These calculated values have been blurred a little, so none is exact

silicon, interstitial Ni atom paired with N occupying one Si site at nearest-neighbour distance by approximate HSE06 (remark: the host may rearrange around N_Si–Ni_i(-1)) => binding energy when E_F lies at mid-gap 0.31 eV